According to ML-DFT-HSE06, hexagonal Bi2 Cr2 F17 In1 Rb2 (space group P6_3mc, no. 186) has an estimated energy gap of 5.36 eV.
At the ML-DFT-HSE06 level, trigonal As2 Cl9 Cs3 (space group P-3m1, no. 164) shows an estimated energy gap of 3.09 eV.
At the ML-DFT-HSE06 level, InSn5Se6 (space group C2/m) shows an estimated energy gap of 0.00 eV.
At the ML-DFT-HSE06 level, orthorhombic Ba2 F6 Sr1 (space group Immm, no. 71) shows an estimated energy gap of 8.70 eV.
According to ML-DFT-HSE06, trigonal F10 Mg1 O2 Sn5 Zn1 (space group P312, no. 149) has an estimated energy gap of 4.04 eV.
According to ML-GW (G₀W₀@r²SCAN), monoclinic Na1 P1 Sb1 Si8 Zn2 (space group C2/m, no. 12) has an estimated energy gap of 1.06 eV.
At the ML-DFT-HSE06 level, Ca5Pt2AlO11 (space group Pnma) shows an estimated energy gap of 0.04 eV.
At the ML-DFT-HSE06 level, tetragonal Ag3 Cr1 Ir1 Pt3 S12 (space group I-42m, no. 121) shows an estimated energy gap of 0.04 eV.
At the ML-DFT-HSE06 level, monoclinic Br4 Tl1 Y1 (space group C2/m, no. 12) shows an estimated energy gap of 3.74 eV.
According to ML-DFT-HSE06, triclinic F21 Li3 Na12 S3 Sb2 (space group P1, no. 1) has an estimated energy gap of 3.38 eV.
At the ML-DFT-HSE06 level, C4H7BrN2Na2O4S (space group Imma) shows an estimated energy gap of 3.57 eV.
According to ML-DFT-HSE06, triclinic Ag1 Dy4 H12 N8 (space group P-1, no. 2) (remark: 4f levels left out) has an estimated energy gap of 2.06 eV.